Within ML-HSE06, Al on Mg's site in ScMg3N3 (space group P63/mmc) (remark: further charges may be stable) is found to have a donor level (+/0) above E_v of 2.50 eV. Within ML-r2SCAN+rVV10, the NaCl (110)/Al (001) interface (remark: this method failed a lab check) is found to have a reversible work per unit area to separate the interface into two free surfaces of 0.32 J/m2. Within an ML model of the study of adsorption in HSE06 (starting from r2SCAN's structures), the (001) face of Ba₂CuIn₃ (space group Cm) is found to have a HSE06 adsorption energy of H of -0.32 eV. The (100) face of Li₂GaO(BO₃) (space group P2₁/c) (from the bulk band edges) was studied in ML-HSE06, where its ionization energy equals 7.79 eV. Within ML-HSE06, Ca2Mn(OH)6 (space group P21/c) is found to have a high-frequency relative permittivity of 2.81. the 3C-SiC–a-B₂O₃ interface was studied in ML-r2SCAN with hybrid band edges (remark: a learned potential made the glass; this method failed a lab check), where its conduction band offset (B₂O₃ relative to 3C-SiC) equals 4.24 eV. Within ML-r2SCAN, Pt₂Ag₄Ga (space group I4/mmm) is found to have an estimated band gap of 0.00 eV. amorphous SiO₂–Ta₂O₅ (72.6 mol% SiO₂, 27.4 mol% Ta₂O₅) was studied in an ML model of a learned potential, where its density equals 4.20 g/cm3.